monolayer WSi<sub>2</sub>N<sub>4</sub>/TiSe<sub>2</sub> interface by ML-r2SCAN+rVV10 with HSE06 band edges (remark: this method failed a lab check) -> electron barrier 2.32 eV
monolayer BiOCl/TaC(100) interface by ML-r2SCAN+rVV10 with HSE06 band edges (remark: this method failed a lab check) -> electron barrier -0.49 eV
monolayer WSi<sub>2</sub>N<sub>4</sub>/Mg(10-10) interface by ML-r2SCAN+rVV10 with HSE06 band edges (remark: this method failed a lab check) -> electron barrier 0.44 eV
monolayer BiOBr/Au(110) interface by ML-r2SCAN+rVV10 with HSE06 band edges (remark: this method failed a lab check) -> electron barrier -0.28 eV
monolayer MoS<sub>2</sub>/NiTe<sub>2</sub> interface by ML-r2SCAN+rVV10 with HSE06 band edges (remark: this method failed a lab check) -> electron barrier 0.54 eV
monolayer MoSe<sub>2</sub>/Sc(10-10) interface by ML-r2SCAN+rVV10 with HSE06 band edges (remark: this method failed a lab check) -> electron barrier 0.95 eV
monolayer GaTe/CuZn(110) interface by ML-r2SCAN+rVV10 with HSE06 band edges (remark: this method failed a lab check) -> electron barrier 0.58 eV
monolayer α-In<sub>2</sub>Se<sub>3</sub> (tetrahedral In down)/Ru(10-10) interface by ML-r2SCAN+rVV10 with HSE06 band edges (remark: this method failed a lab check) -> electron barrier 0.24 eV
monolayer WSSe (S side down) on Cu(110) by ML-r2SCAN+rVV10 with HSE06 band edges (remark: this method failed a lab check) -> electron barrier 0.42 eV
monolayer WSSe (S side down)/In(001) interface by ML-r2SCAN+rVV10 with HSE06 band edges (remark: this method failed a lab check) -> electron barrier 0.36 eV
monolayer GaS/Tl(10-10) interface by ML-r2SCAN+rVV10 with HSE06 band edges (remark: this method failed a lab check) -> electron barrier 0.36 eV
monolayer WSSe (Se side down) on Cu(111) by ML-r2SCAN+rVV10 with HSE06 band edges (remark: this method failed a lab check) -> electron barrier 0.80 eV
monolayer Bi<sub>2</sub>Te<sub>3</sub>/HfSiS interface by ML-r2SCAN+rVV10 with HSE06 band edges (remark: this method failed a lab check) -> electron barrier -0.31 eV
monolayer SnSe<sub>2</sub>/TaN(110) interface by ML-r2SCAN+rVV10 with HSE06 band edges (remark: this method failed a lab check) -> electron barrier 0.22 eV
monolayer HfS<sub>2</sub>/Al(100) interface by ML-r2SCAN+rVV10 with HSE06 band edges (remark: this method failed a lab check) -> electron barrier 0.31 eV
monolayer ZrSe<sub>2</sub>/Cu<sub>3</sub>Au(111) interface by ML-r2SCAN+rVV10 with HSE06 band edges (remark: this method failed a lab check) -> electron barrier 0.23 eV